ZrPSe (space group Immm, #71), neutral zirconium vacancy (V_Zr), Zr-rich
functional: ML-r2SCAN+rVV10
formation energy: 6.6 eV

SrMg7Ag5 (space group Imm2, #44)
functional: ML-r2SCAN
estimated band-gap energy: 0.0 eV

crystalline IrW/Al2O3 stack, with 7 O/nm² at the interface
functional: ML-r2SCAN
remark: a learned potential made the glass; this method failed a lab check
eWF: 5.8 eV

Sc3Si5/CdZnTe2(110) Schottky contact
functional: ML-r2SCAN
interface energy E_int: 0.3 J/m^2

tetragonal HgCdTe2(001) [zincblende (100)] deposited on orthorhombic Ta3N5(001)
functional: ML-r2SCAN+rVV10 with HSE06 band edges
ΔEv (film relative to the substrate): 0.5 eV

amorphous La-Sr-O-N (cation ratio La:Sr = 97:3, N/(N+O) = 0.05)
functional: ML-r2SCAN+rVV10
remark: a learned potential made the glass
Young's modulus E: 73 GPa

BiAuSe2 (space group P21/m)
functional: ML-HSE06
estimated band-gap energy: 1.1 eV

ZnBeF4 (space group P3121), (01-13) surface
functional: ML-r2SCAN+rVV10
ionization potential: 9.3 eV

LiYGe2Se4 (space group Cm, #8), selenium-site fluorine (F_Se)
functional: ML-r2SCAN with HSE06 band edges
remark: further charges may be stable
(-1/0) thermodynamic transition level above the valence band edge: 1.1 eV

crystalline Mo3Mg/HfO2 stack, with 7 O/nm² at the interface
functional: ML-r2SCAN
remark: a learned potential made the glass
ideal work of separation with unrelaxed surfaces: 3.2 J/m^2

Fe2TiTe4 (space group P-3m1, #164)
functional: ML-r2SCAN
estimated band-gap energy: 0.0 eV

two-layer AlSeBr
functional: ML-r2SCAN+rVV10
remark: this method failed a lab check
interlayer separation energy: 0.19 J/m^2